Estimated by a model fitted to DFT

{"formula": "m-HfO2", "case": "nearest-neighbour pair of H at an interstitial site and the C-on-Hf substitution", "xc": "estimated HSE06", "remark": "shallow levels aren't counted", "energy of the -3/-5 transition above the valence band top [eV]": 5.44}
{"formula": "hexagonal La2O3", "sg": "P-3m1", "case": "Cd on the La site paired with Cl at an O site", "xc": "surrogate HSE06", "binding energy (positive if they attract) (between neutral defects) [eV]": 5.33}
{"formula": "anatase TiO2", "case": "Zn_Ti bound to a nearest-neighbour Ti vacancy, q = -6", "xc": "estimated r2SCAN", "migration barrier [eV]": 2.06}
{"formula": "GeO2", "case": "diffusing Fe interstitials, q = +3, rutile", "xc": "ML-predicted HSE06", "energy barrier for diffusion (excluding formation) [eV]": 0.83}
{"formula": "cubic BN", "case": "Si on N's site next to Zn on B's site", "xc": "ML-estimated HSE06", "pair binding energy (Si_N(+2) + Zn_B(0) → Si_N–Zn_B(+2)) [eV]": 4.02}
{"formula": "HfZrO4", "sg": "Pc", "case": "substitutional Zr on the O site with one O atom in an interstitial position as its nearest neighbour, an ordered alloy", "xc": "surrogate HSE06", "remark": "shallow levels aren't counted", "E(+6/+4) − E_VBM [eV]": 1.15}
{"formula": "4H-SiC", "case": "palladium substituting for silicon next to a scandium atom occupying a silicon site", "xc": "surrogate HSE06", "energy released by the reaction Pd_Si(-1) + Sc_Si(-1) → Pd_Si–Sc_Si(-2) [eV]": -0.34}
{"formula": "HfSiO4", "sg": "I41/amd", "case": "Ti_Hf-W_Si complex", "xc": "ML-predicted HSE06", "pair binding energy for a Fermi level at the valence band's top [eV]": 0.07}
{"formula": "theta-Al2O3", "case": "nearest-neighbour pair of the Mg_Al substitutional defect and P occupying one O site", "xc": "surrogate HSE06", "remark": "shallow levels aren't counted", "transition level above valence band (+5/+4) [eV]": 0.59}
{"formula": "SrTiO3", "sg": "I4/mcm", "case": "Cl migration by the vacancy mechanism, tetragonal, on O's site, paired with a vacancy of O, charge +1", "xc": "ML-estimated r2SCAN", "hopping barrier for long-range diffusion [eV]": 2.2}
{"formula": "silicon", "case": "palladium atom occupying a silicon site next to a zinc atom occupying a silicon site", "xc": "ML-predicted HSE06", "binding energy with pair and constituents neutral [eV]": 1.97}
{"formula": "zinc-blende CdTe", "sg": "F4̄3m, no. 216", "case": "defect pair of a Cd self-interstitial and a vanadium interstitial", "xc": "ML-predicted HSE06", "binding energy (Cdᵢ× + vanadiumᵢ• → (Cdᵢ–vanadiumᵢ)•, positive means attraction) [eV]": 0.68}
{"formula": "crystalline InGaZnO4, with Ga and Zn ordered in rows", "case": "substitutional Cd on the In sublattice next to an I atom occupying an O site", "xc": "surrogate HSE06", "remark": "shallow levels aren't counted", "ε(+2/+1) − E_V [eV]": 0.64}
{"formula": "alpha-quartz SiO2", "sg": "P3221", "case": "nearest-neighbor pair of an extra, interstitial nitrogen atom and a Li_i interstitial", "xc": "surrogate HSE06", "remark": "shallow levels aren't counted", "+1/0 level relative to the VBM [eV]": 2.41}
{"formula": "ZnO", "sg": "P63mc", "case": "Sn_Zn–V_Zn pair carrying total charge -2, wurtzite", "xc": "ML-r2SCAN", "migration energy [eV]": 1.3}
{"formula": "rutile SnO2", "sg": "P42/mnm", "case": "complex of N substituting for O and Ca on the Sn sublattice at nearest-neighbour separation", "xc": "ML-predicted HSE06", "energy lowering upon pairing, Ca_Sn(0) + N_O(+4) → Ca_Sn–N_O(+4) [eV]": 3.7}
{"formula": "bulk 2H-MoS2", "case": "As_Mo substitutional defect immediately neighbouring S on the Mo sublattice", "xc": "ML-predicted HSE06", "binding energy (positive if they attract) (As_Mo(0) + S_Mo(0) → As_Mo–S_Mo(0)) [eV]": 0.32}
{"formula": "wurtzite GaN", "case": "complex of a Zn atom occupying a Ga site and a Ni interstitial", "xc": "ML-HSE06", "binding energy of the pair in charge state +1 [eV]": 1.51}
{"formula": "wurtzite AlN", "sg": "P63mc", "case": "Be_Al substitution paired with a Na atom occupying an Al site", "xc": "ML-estimated HSE06", "fixed-charge binding energy (q = -1) [eV]": 0.69}
{"formula": "diamond-cubic Ge", "sg": "Fd-3m", "case": "complex of C replacing a Ge atom and a Cl_i interstitial", "xc": "surrogate HSE06", "defect-pair binding energy for C_Ge(0) + Cl_i(0) → C_Ge–Cl_i(0) [eV]": 0.55}
{"formula": "bixbyite Y2O3", "case": "Ga at an Y site next to a N atom at an interstitial site", "xc": "ML-HSE06", "E_B (neutral) [eV]": 0.85}
{"formula": "zinc-blende ZnSe", "case": "Mn substituting for Zn beside a Cu atom occupying a Zn site", "xc": "ML-predicted HSE06", "binding energy of the complex formed via Cu_Zn(0) + Mn_Zn(0) → Cu_Zn–Mn_Zn(0) [eV]": 0.35}
{"formula": "bixbyite In2O3", "case": "-4 state of Sr_In + V_In complex", "xc": "ML-estimated HSE06", "migration enthalpy [eV]": 2.31}
{"formula": "LaAlO3", "sg": "R-3c", "case": "Zr atom at an interstitial site [+2], rhombohedral", "xc": "ML-predicted HSE06", "migration barrier [eV]": 1.64}